Estimates only: a machine-learned model predicted what each named method would give, and no value below is a calculation or measurement. Some random noise has been added.

The segregation energy (negative when the best interface site is more stable than a site inside the semiconductor) that surrogate r2SCAN assigns to Ru on Ge(110) with an interstitial Li atom at the interface (remark: an idealized interface) is about -1.35 eV.
Here the segregation energy (final minus initial energy as the dopant leaves the semiconductor interior for the best interface site) for one Ta atom in an interstitial position at the boundary between Si(111) and a film of HfGe (remark: an idealized interface) is given by surrogate r2SCAN as -3.6 eV.
For the interface segregation energy (referenced to the dopant inside the semiconductor, negative if the best interface site attracts it) for substitutional C on the Si site at the junction of Mo and Si(001) (remark: an idealized interface), the surrogate r2SCAN value is about -0.47 eV.
Entry for one Ru atom in an interstitial position at the buried interface of LaSn3-covered Si(110) (remark: an idealized interface): surrogate r2SCAN segregation energy (energy change on moving the dopant from inside the semiconductor to its most stable interface site) = about -1.65 eV.
With the surrogate r2SCAN functional, the solute segregation energy (energy with the dopant at its preferred interface site less that with it in the semiconductor) for Zn at an interstitial site at the buried interface of ZrIr3 (relaxed from COD 1523584)-covered SiGe(001) (remark: an idealized interface) works out to -2.10 eV.
The surrogate r2SCAN prediction for the dopant segregation energy (best interface site relative to the semiconductor interior, negative if the interface is preferred) of the Zn_Si substitutional defect at the plane of contact between Yb3Ge5 and Si(111) (remark: an idealized interface) is about -1.2 eV.
What does surrogate r2SCAN give for the segregation energy (energy change on moving the dopant from inside the semiconductor to its most stable interface site) of an interface between IrGa and Si(110) containing a single Mg atom replacing Si (remark: an idealized interface)? about -4.3 eV.
